Neural-network predictions for possibly hypothetical materials.

amorphous Ta (mass density 2.249 g cm⁻³) | ML-r2SCAN+rVV10 (remark: a learned potential made the glass) | Young's modulus: 134 GPa
Ag (silver) [Fm-3m], dilute-limit Ta incorporation | ML-r2SCAN | dissolution energy from the elemental solute: 2.21 eV
Zr<sub>3</sub>Nb<sub>2</sub>Zn [P4mm] | ML-r2SCAN | estimated electronic band gap: 0.00 eV
ZrGa<sub>2</sub> in contact with InAlP<sub>2</sub>(001) | ML-r2SCAN with HSE06 band edges (remark: this method failed a lab check) | n-type Schottky barrier: 0.98 eV